Machine-learning estimates, not calculations

When Fm-3m AcH2(110) on Pnma LaYO3(001) is calculated with ML-r2SCAN+rVV10 (remark: this method failed a lab check: work of separation), the work of separation W$_{sep}$ is 1.25 J/m². We ran ML-r2SCAN+rVV10 on a film of Er(0001) on SrPd$_{2}$(111) and found that its work of separation W$_{sep}$ is 2.47 J/m². When Fm-3m TbAs(100) on Fdd2 Y3Ge5(001) is calculated with ML-r2SCAN+rVV10, the work of separation W$_{sep}$ is 1.2 J/m². When a film of NiSi$_{2}$(111) on PtSn$_{2}$(110) is calculated with ML-r2SCAN+rVV10, the work of separation W$_{sep}$ is 1.59 J/m². When a film of PtAl(110) on SiGe(110) is calculated with ML-r2SCAN+rVV10 (remark: this method failed a lab check: work of separation), the work of separation W$_{sep}$ is 2.71 J/m². When P63/mmc Zn(0001) on Pnma BaCO3(100) is calculated with ML-r2SCAN+rVV10 (remark: this method failed a lab check: work of separation), the work of separation W$_{sep}$ is 0.47 J/m². When a film of rhombohedral BaTiO$_{3}$(11$\bar{2}$0) on BaMoO$_{4}$(001) is calculated with ML-r2SCAN+rVV10, the work of separation W$_{sep}$ is 0.84 J/m². When a film of Nb$_{3}$Se$_{4}$(10$\bar{1}$0) on TiGa$_{3}$(112) is calculated with ML-r2SCAN+rVV10, the work of separation W$_{sep}$ is 1.57 J/m². When a film of Mo$_{5}$Si$_{3}$(110) on Ti$_{3}$AlN(110) is calculated with ML-r2SCAN+rVV10, the work of separation W$_{sep}$ is 4.24 J/m². We ran ML-r2SCAN+rVV10 on a Li(110) coating on HfSi(210) (remark: this method has passed no lab check, and failed one on pairs that react) and found that its work of separation W$_{sep}$ is 1.76 J/m². We ran ML-r2SCAN+rVV10 on R-3m PdCoO2(0001) on Pm-3m TbZn(110) and found that its work of separation W$_{sep}$ is 5.06 J/m². When a film of Nb$_{4}$N$_{5}$(001) on RuSb$_{2}$(101) is calculated with ML-r2SCAN+rVV10 (remark: this method failed a lab check: work of separation), the work of separation W$_{sep}$ is 1.55 J/m². We ran ML-r2SCAN+rVV10 on a film of NbIr$_{3}$(111) on CuAu(001) and found that its work of separation W$_{sep}$ is 3.99 J/m². When a film of PtAs$_{2}$(110) on InGaAs$_{2}$(100) [zincblende (110)] is calculated with ML-r2SCAN+rVV10, the work of separation W$_{sep}$ is 1.5 J/m². We ran ML-r2SCAN+rVV10 on P-31c Ti6O(10-10) on Fm-3m Au(111) and found that its work of separation W$_{sep}$ is 4.15 J/m². When a film of Ru(10$\bar{1}$0) on Nb$_{4}$O$_{5}$(101) is calculated with ML-r2SCAN+rVV10, the work of separation W$_{sep}$ is 2.92 J/m². We ran ML-r2SCAN+rVV10 on a film of SrMg(111) on Cs$_{2}$S(001) (remark: this method failed a lab check: work of separation) and found that its work of separation W$_{sep}$ is 0.54 J/m². When P4/nmm Bi2OS2(001) on P21/c Ca3WO6(001) is calculated with ML-r2SCAN+rVV10, the work of separation W$_{sep}$ is 1.05 J/m². We ran ML-r2SCAN+rVV10 on a film of Pd$_{16}$S$_{7}$(110) on PtCoO$_{2}$(0001) and found that its work of separation W$_{sep}$ is 4.24 J/m². When a film of CoAl(100) on TiAl(110) is calculated with ML-r2SCAN+rVV10, the work of separation W$_{sep}$ is 6.61 J/m². We ran ML-r2SCAN+rVV10 on P63/mmc Dy(10-10) on P63/mmc Ti2GaN(10-11) and found that its work of separation W$_{sep}$ is 2.71 J/m². When a film of TiRe(110) on VRh$_{3}$(110) is calculated with ML-r2SCAN+rVV10, the work of separation W$_{sep}$ is 5.05 J/m². We ran ML-r2SCAN+rVV10 on an Ir(111) coating on Co-terminated CoSi(111) (remark: this method has passed no lab check, and failed one on pairs that react) and found that its work of separation W$_{sep}$ is 4.02 J/m². We ran ML-r2SCAN+rVV10 on a film of CuSe$_{2}$(001) on ZrN(100) and found that its work of separation W$_{sep}$ is 1.98 J/m².